Properties predicted by machine learning for known or invented materials

We ran an ML model of a dielectric-dependent hybrid + spin-orbit coupling on the Ca₀.₅Ba₀.₅HfO₃/LaScO₃ heterojunction grown on PbHf₀.₇₅Sn₀.₂₅O₃(001) (remark: this method failed a lab check) and found that its valence band offset Ev(first layer) − Ev(second layer) is -0.52 eV. We ran an ML model of a dielectric-dependent hybrid + spin-orbit coupling on Ba0.5Sr0.5HfO3/K0.5Ag0.5TaO3 on SrTiO3(001) (remark: this method failed a lab check) and found that its valence band offset Ev(first layer) − Ev(second layer) is -0.50 eV. We ran an ML model of a dielectric-dependent hybrid + spin-orbit coupling on the β-In₀.₂₅Al₀.₇₅GaO₃/β-Ga₁.₂₅Al₀.₇₅O₃ heterojunction grown on β-AlGaO₃(−201) (remark: this method failed a lab check) and found that its valence band offset Ev(first layer) − Ev(second layer) is 0.24 eV. We ran an ML model of a dielectric-dependent hybrid + spin-orbit coupling on the AgNbO₃/SrHf₀.₂₅Zr₀.₇₅O₃ heterojunction grown on BaSnO₃(001) (remark: this method failed a lab check) and found that its valence band offset Ev(first layer) − Ev(second layer) is 1.17 eV. When β-Al1.25In0.5Ga0.25O3/β-Al0.75Ga1.25O3 on β-In0.25Ga1.75O3(001) is calculated with an ML model of a dielectric-dependent hybrid + spin-orbit coupling (remark: this method failed a lab check), the valence band offset Ev(first layer) − Ev(second layer) is -0.13 eV. When β-Al1.25Ga0.75O3/β-Al0.75In0.25GaO3 on β-Al0.5In0.5GaO3(001) is calculated with an ML model of a dielectric-dependent hybrid + spin-orbit coupling (remark: this method failed a lab check), the valence band offset Ev(first layer) − Ev(second layer) is -0.13 eV. We ran an ML model of a dielectric-dependent hybrid + spin-orbit coupling on the La₀.₅Y₀.₅Al₀.₅Ga₀.₅O₃/LaScO₃ heterojunction grown on NdGaO₃(001) (remark: this method failed a lab check) and found that its valence band offset Ev(first layer) − Ev(second layer) is -0.32 eV. When the KTaO₃/Ag₀.₅Na₀.₅TaO₃ heterojunction grown on KNbO₃(001) is calculated with an ML model of a dielectric-dependent hybrid + spin-orbit coupling (remark: this method failed a lab check), the valence band offset Ev(first layer) − Ev(second layer) is -0.50 eV.